compound; space group; system; theory; ionization energy [eV]
Cs3RbAu4 (0001) surface; P-3m1; -; ML-r2SCAN meta-GGA; 2.94
Rb2KYH6 (001) surface; P21; -; ML-r2SCAN meta-GGA; 4.09
SrZn2As2; Pnma; (010) surface; ML-r2SCAN+rVV10; 3.91
Ca3Zn6Tc6Mo3N20; P1; (010) surface; ML-r2SCAN+rVV10; 3.75
PbPdNpO6 (0001) surface; P-31c; -; ML-r2SCAN meta-GGA; 5.38
Li3CoSi2O7 (011) surface; P21; -; ML-r2SCAN meta-GGA; 5.99
Sr2Li4In2Sn3Pb2S15; Pc; (010) surface; ML-r2SCAN+rVV10; 6.09
KBa3SiTe4I3 (10-10) surface; P63; -; ML-r2SCAN meta-GGA; 4.72